formula, method, remark, electron barrier [eV]
BeAl2O4 (100) [Pnma] covered by Pt (111) [Fm-3m], ML-r2SCAN+rVV10 with HSE06 band edges, this method failed a lab check, 5.54
"CdF2 (110) [Fm-3m] covered by LaZn (110) [Pm-3m], lattice match 2", ML-r2SCAN+rVV10 with HSE06 band edges, this method failed a lab check, -0.08
Fm-3m Cu(111) on Fm-3m SnF3(111), ML-r2SCAN+rVV10 with HSE06 band edges, this method failed a lab check, 1.42
GeS (100) [Pnma] covered by SrTl (111) [Pm-3m], ML-r2SCAN+rVV10 with HSE06 band edges, this method failed a lab check, 0.54
Pm-3m TiIr3(110) on Fm-3m MgO(100), ML-r2SCAN+rVV10 with HSE06 band edges, this method failed a lab check, 3.23
P6/mmm SrPd5(10-10) on P63/mmc CuScO2(11-20), ML-r2SCAN+rVV10 with HSE06 band edges, this method failed a lab check, 2.25
RbErS2 (10-14) [R-3m] covered by Ti3AlN (100) [Pm-3m], ML-r2SCAN+rVV10 with HSE06 band edges, this method failed a lab check; 4f levels left out, 0.49
R-3m PdCoO2(01-15) on P63mc GaN(10-10), ML-r2SCAN+rVV10 with HSE06 band edges, this method failed a lab check, 1.49